Estimates for ideal, clean interfaces

α-V$_{3}$S(101)/bcc Nb(111) interface | ML-predicted r²SCAN+rVV10 | work of separation 3.94 J m⁻²
Pu2C3-type Y$_{2}$C$_{3}$(100)/WC-type ZrTe(10-10) interface | ML-predicted r²SCAN+rVV10 | work of separation 1.26 J m⁻²
trigonal HfTe$_{2}$(0001)/tetragonal VNi$_{3}$(001) interface | ML-predicted r²SCAN+rVV10 | work of separation 1.46 J m⁻²
orthorhombic Ag$_{3}$Sn(001)/rhombohedral Ni$_{3}$C(11-23) interface | ML-predicted r²SCAN+rVV10 | work of separation 2.59 J m⁻²
rock-salt ErAs(100)/tetragonal CuInSe$_{2}$(110) interface | ML-predicted r²SCAN+rVV10 (remark: this method failed a lab check: work of separation) | work of separation 0.85 J m⁻²
hexagonal TaSi$_{2}$(10-11)/fcc Pb(111) interface | ML-predicted r²SCAN+rVV10 | work of separation 1.66 J m⁻²
Zn(0001) in contact with NbC(001) (rock salt structure) | ML-predicted r²SCAN+rVV10 (remark: this method has passed no lab check, and failed one on pairs that react) | work of separation 1.5 J m⁻²
cubic YIr$_{2}$(111)/C15 HfMo$_{2}$(111) interface | ML-predicted r²SCAN+rVV10 | work of separation 6.2 J m⁻²
I41/a ZrGeO4(001) on Pca21 ZrO2(110) | ML-predicted r²SCAN+rVV10 | work of separation 1.98 J m⁻²
P63/mmc Os(0001) on P63/mmc Er(10-10) | ML-predicted r²SCAN+rVV10 | work of separation 4.27 J m⁻²
fluorite CaF$_{2}$(111)/cuprite Cu$_{2}$O(111) interface | ML-predicted r²SCAN+rVV10 | work of separation 0.8 J m⁻²
Fm-3m Ni(111) on Fm-3m La(111) | ML-predicted r²SCAN+rVV10 | work of separation 3.63 J m⁻²
Sr(111) in contact with NbC(001) (rock salt structure) | ML-predicted r²SCAN+rVV10 (remark: this method has passed no lab check, and failed one on pairs that react) | work of separation 1.44 J m⁻²
P63/mmc Co(10-10) on P4/mmm CoPt(100) | ML-predicted r²SCAN+rVV10 | work of separation 3.84 J m⁻²
orthorhombic V$_{3}$B$_{4}$(001)/rhombohedral Bi(01-12) interface | ML-predicted r²SCAN+rVV10 | work of separation 2.76 J m⁻²
bcc Mo(110)/bcc V(110) interface | ML-predicted r²SCAN+rVV10 | work of separation 5.62 J m⁻²
Cmcm CaAg(111) on R3m NiS(11-20) | ML-predicted r²SCAN+rVV10 | work of separation 2.15 J m⁻²
Pm-3m Po(100) on P-3m1 SiTe2(01-11) | ML-predicted r²SCAN+rVV10 | work of separation 0.42 J m⁻²
tetragonal Ca$_{4}$Sb$_{2}$O(001)/trigonal CaSb$_{2}$O$_{6}$(10-12) interface | ML-predicted r²SCAN+rVV10 | work of separation 1.25 J m⁻²
cubic GaP(111)A/β-ZrMo$_{2}$O$_{8}$(20-1) interface | ML-predicted r²SCAN+rVV10 | work of separation 1.07 J m⁻²
Pmn21 Ag3AsS4(010) on P63/mmc GaSe(0001) | ML-predicted r²SCAN+rVV10 | work of separation 0.28 J m⁻²
orthorhombic ZnGeN$_{2}$(010)/chalcopyrite CaGeN$_{2}$(110) interface | ML-predicted r²SCAN+rVV10 | work of separation 1.13 J m⁻²
Fddd TiSi2(001) on R-3m BaGeF6(11-20) | ML-predicted r²SCAN+rVV10 (remark: this method failed a lab check: work of separation) | work of separation 0.67 J m⁻²
cubic Ir(111)/tetragonal CdAs$_{2}$(100) interface | ML-predicted r²SCAN+rVV10 (remark: this method failed a lab check: work of separation) | work of separation 2.2 J m⁻²